ML estimates for materials that may not exist (not calculations).

| crystal | symmetry | functional | plasma energy [eV] |
|---|---|---|---|
| orthorhombic Ir2Ga2Al | Immm | ML-r²SCAN | 5.93 |
| orthorhombic OsIr2O6 | Cmmm | ML-r2SCAN+U | 2.73 |
| tetragonal ThPbSb | P4/nmm | ML-r2SCAN+rVV10 | 4.16 |
| orthorhombic VCo6Bi5 | Cmmm | ML-r²SCAN | 2.82 |
| rhombohedral Ho2Fe17C3 | R-3m | ML-r²SCAN | 2.16 |
| monoclinic YbTi4Bi | C2/m | ML-r²SCAN | 1.62 |
| Ba3Tl6Sn4Rh5 | C2/c | ML-r²SCAN | 2.36 |
| triclinic CoMn2RuN4 | P1 | ML-r²SCAN | 1.72 |
| La2Ga2Al5 | P4/mmm | ML-r²SCAN | 4.14 |
| NaCa2Mg4Rh | Pmmm | ML-r²SCAN | 4.37 |
| Sc6C3Ti | P21/m | ML-r²SCAN | 1.38 |
| monoclinic Ni2IrO5 | P2_1/c | ML-r2SCAN+U | 1.00 |